These calculated values have been blurred a little, so none is exact.

The segregation energy from bulk Si₀.₇₅Ge₀.₂₅ obtained with approximate r²SCAN for H as an interstitial at the interface of Si on Si0.75Ge0.25(001) (0.83×10¹⁴ per cm²) (remark: the alloy is an ordered stand-in) is 0.0 eV.
The approximate r2SCAN (Ansatz, on VASP's structure) result for the segregation energy with respect to a bulk site of the B dopant occupying Si site 1 in layer 1 of an amorphous Ti₀.₃₃(Si,Ge)0.67 contact to Si₀.₅Ge₀.₅ (2 Ge and 2 Si nearest neighbors, sample 2) is about 0.1 eV.
In approximate r²SCAN, the upper bound on the 3D migration barrier associated with Pd migration by the interstitial mechanism in ZrSiO4 (I41/amd, zircon-type, charge 0) is about 2.2 eV.
For I41/amd ScVO4(110) on I4/mmm Ca4Bi2O(001), the conduction band offset (ScVO₄ relative to Ca₄Bi₂O) at the approximate r2SCAN+rVV10 with HSE06 band edges level of theory is -1.21 eV.
With the approximate HSE functional, the change in the band offsets of In₀.₅Al₀.₅As relative to InP for B incorporated on Al or In sites at the In₀.₅Al₀.₅As/InP(001) heterojunction interface (1.43×10¹⁴ cm⁻²) works out to about 0.04 eV.
For the change in electron barrier height (ΔΦB,n) for Si₀.₅Ge₀.₅ contacted by an amorphous Ti₀.₅₀(Si,Ge)0.50 film incorporating phosphorus on silicon site 2 (adjacent to 1 Ti, 2 Ge and 2 Si, sample 15), the approximate HSE06 with spin–orbit coupling value is about -0.14 eV.
If approximate r²SCAN is used for Mg in place of Al, Ga or In at the interface of In0.5Al0.5As on In0.5Ga0.5As(001) (1.44×10¹⁴ per cm²), the resulting segregation energy from bulk In₀.₅Ga₀.₅As is about 0.05 eV.
If approximate r²SCAN is used for Te incorporated on As or P sites at the In₀.₅Ga₀.₅As/InP(001) heterojunction interface (1.43×10¹⁴ cm⁻²), the resulting partition energy E_part (in In₀.₅Ga₀.₅As − in InP) is about -0.20 eV.
Note that the approximate r2SCAN+rVV10 with HSE06 band edges valence band offset (ZrNI relative to CaFI) for monolayer CaFI stacked on monolayer ZrNI (remark: this method failed a lab check: barrier for holes) is about 1.5 eV.
Going by approximate r²SCAN, the metastable charge-state transition level (5+/4+) referenced to the VBM for N on O's site next to Ti on Hf's site in HfO2 (Pca21) (remark: the host may rearrange around N_O–Ti_Hf(+5)) should be about 0.03 eV.
If approximate r2SCAN+rVV10 with HSE06 band edges is used for rhombohedral NaYS₂(0001)/rhombohedral CuInO₂(01-12), the resulting conduction band offset (NaYS₂ relative to CuInO₂) is about 1.08 eV.
